ML estimates for possibly hypothetical materials:

ML-HSE06 predicts that monoclinic Hf<sub>2</sub>Ti<sub>2</sub>Ge<sub>3</sub>W<sub>3</sub>O<sub>23</sub> (No. 14) has a predicted bandgap energy of 3.94 eV.
ML-HSE06 predicts that cubic Ca<sub>4</sub>Ge<sub>3</sub> (calcium germanide) (No. 220) has a predicted bandgap energy of 0.00 eV.
ML-HSE06 gives NaSr4Sc2BeGeSe8 (P-3m1) a predicted bandgap energy of 1.04 eV.
ML-HSE06 predicts that monoclinic InMgGeTe<sub>3</sub> (No. 12) has a predicted bandgap energy of 0.50 eV.